Surrogate-model predictions

- CuAu-I ordered In0.5Ga0.5As, Mn–Fe defect pair (Mn_i–Fe_i), ordered alloy: surrogate HSE binding energy of the complex (Fe_i⁺ + Mn_i⁰ → (Fe_i–Mn_i)⁺, isolated defects minus complex) 0.47 eV